These calculated values have been blurred a little, so none is exact

{"formula": "zinc-blende BAs", "case": "complex of substitutional As on the B sublattice and Be substituting for B", "xc": "approximate HSE06", "binding energy (positive if they attract) (As_B(+2) + Be_B(-1) → As_B–Be_B(+1)) [eV]": 1.1}
{"formula": "HfZrO4", "sg": "Pc", "case": "Ga_Hf substitutional defect next to one Y atom in place of a host Hf atom, an ordered alloy", "xc": "approximate HSE06", "remark": "some electrons of Ga_Hf–Y_Hf(-4) may be the host's own; the host may rearrange around Ga_Hf–Y_Hf(-4); some electrons of Ga_Hf(-3) may be the host's own; the host may rearrange around Ga_Hf(-3)", "association energy for Ga_Hf(-3) + Y_Hf(-1) → Ga_Hf–Y_Hf(-4) [eV]": -0.16}
{"formula": "baddeleyite-type HfO2", "case": "complex of Sc at a Hf site and interstitial Cu", "xc": "approximate HSE06", "association energy for Sc_Hf(-1) + Cu_i(-1) → Sc_Hf–Cu_i(-2) [eV]": 0.1}
{"formula": "bulk hexagonal BN", "case": "one Al atom in place of a host B atom paired with the B-on-N substitution at nearest-neighbour distance", "xc": "approximate HSE06", "binding energy, neutral complex from neutral partners [eV]": 1.06}